Surrogate-model predictions

Formula, Method, Remark, Work of separation [J/m2]
cubic TiPtSn(100) grown on trigonal ZrS2(0001), ML-estimated r2SCAN+rVV10, -, 0.93
P4/mmm TiAl(101) on P21/c Bi2O3(010), ML-estimated r2SCAN+rVV10, this method failed a lab check: work of separation, 1.8
P63/m Nb3S4(11-20) on P-3m1 HfTe2(0001), ML-estimated r2SCAN+rVV10, -, 0.28
tetragonal HfH2(112) grown on FeSi-type PdGa(100), ML-estimated r2SCAN+rVV10, -, 2.69
P63/mmc Ta3AlC2(0001) on Pm-3m ScRh3(110), ML-estimated r2SCAN+rVV10, -, 5.61
cubic Fe(110) grown on ζ-Fe2N-type W2C(101), ML-estimated r2SCAN+rVV10, -, 4.43
CsCl-type YbPd(110) grown on bixbyite Lu2O3(110), ML-estimated r2SCAN+rVV10, this method failed a lab check: work of separation, 1.53
CuAu-type NbIr(100) grown on tetragonal SnF4(001), ML-estimated r2SCAN+rVV10, this method failed a lab check: work of separation, 2.96
Pnma Ni2Si(001) on P3121 AlPO4(10-10), ML-estimated r2SCAN+rVV10, this method failed a lab check: work of separation, 0.83
cubic BaF2(110) grown on cubic Rb2S(110), ML-estimated r2SCAN+rVV10, -, 0.43
rhombohedral SrSn2As2(0001) grown on orthorhombic BaZnF4(110), ML-estimated r2SCAN+rVV10, this method failed a lab check: work of separation, 0.32
fcc Cu(111) grown on cubic V3Ge(111), ML-estimated r2SCAN+rVV10, -, 3.36
half-Heusler NbFeSb(110) grown on trigonal BaZnO2(01-12), ML-estimated r2SCAN+rVV10, -, 2.03
Fm-3m TbTe(100) on P63/mmc WB2(0001), ML-estimated r2SCAN+rVV10, -, 2.4
D03 LaMg3(100) grown on cubic HfRu(100), ML-estimated r2SCAN+rVV10, -, 4.03
Pm-3m NbRh3(100) on R-3 Pd20Te7(01-12), ML-estimated r2SCAN+rVV10, -, 4
cubic AuZn(100) grown on tetragonal Ti5Si4(101), ML-estimated r2SCAN+rVV10, -, 2.96
cubic HoTl(110) grown on CsCl-type HoMg(100), ML-estimated r2SCAN+rVV10, -, 1.99
D0a Cu3Al(100) grown on tetragonal MoO2(100), ML-estimated r2SCAN+rVV10, -, 1.47
tetragonal HgCdTe2(001) [zincblende (100)] grown on cubic Ca3SnO(110), ML-estimated r2SCAN+rVV10, -, 1.19
hexagonal WN(10-10) grown on hexagonal MgTe(10-10), ML-estimated r2SCAN+rVV10, this method failed a lab check: work of separation, 0.43
cubic LaAlO3(110) grown on B1 KF(100), ML-estimated r2SCAN+rVV10, -, 0.51
γ-Ni(111) grown on cubic Ag2O(100), ML-estimated r2SCAN+rVV10, this method failed a lab check: work of separation, 3.3
face-centered cubic Al(100) grown on cubic ZrIr3(111), ML-estimated r2SCAN+rVV10, -, 4.54